Please note that all values here are machine-learned estimates of the indicated method's results, not actual calculations or measurements. Some random noise has been added.

For Tl(0001) bonded to sinoite-type Si2N2O(110) with 1.3e15 Cl atoms per square centimetre in between (remark: not checked against measurements), the surrogate r2SCAN interfacial work of separation (both surfaces relaxed, impurity retained by the one that binds it more strongly) is 0.25 J/m2.
This section concerns Sn(100)/LaGaO3(120) (orthorhombic perovskite structure) with a sheet density of 1.1e15 S atoms per cm² between film and substrate (remark: not checked against measurements), whose relaxed separation work (lower of the values for leaving the impurity on the film or on the substrate) in surrogate r2SCAN is 0.2 J/m2.
We consider Tl(0001) on Fe2P-type Pd2Si(0001) with S at a coverage of 1/2 ML trapped beneath the film (remark: this method has passed no lab check, and failed one on pairs that react), for which the surrogate r2SCAN+rVV10 interfacial work of separation (both surfaces relaxed, impurity retained by the one that binds it more strongly) is 0.9 J/m2.
Modelling the Ru(0001)-on-Sr-ended orthorhombic perovskite-type SrSnO3(010) interface carrying Mn at 2.0 atoms per nm² (remark: this method failed a lab check: a work of adhesion's change between two substrates) with surrogate r2SCAN+rVV10, one finds that the relaxed work of adhesion is 1.70 J/m².
The surrogate r2SCAN value of the separation energy per unit area (after relaxation, impurity kept on the side that minimizes the energy) for an overlayer of W(110) on PtSi(111) (MnP structure) with 6.8 atoms of H per square nanometre at the buried interface (remark: not checked against measurements) is 2.1 J/m2.
The relaxed separation work that surrogate r2SCAN assigns to an interface holding 12.1 atoms of S per square nanometre between Mo(110) and Hf-ended SrHfO3(101) (orthorhombic perovskite structure) (remark: not checked against measurements) is 0.20 J/m².
Question: For Li(110) on ZrN(001) (rock salt structure) with 1.17 ML of S trapped beneath the film (remark: not checked against measurements), what is the interfacial work of separation in surrogate r2SCAN? Answer: about 0.26 J/m2.
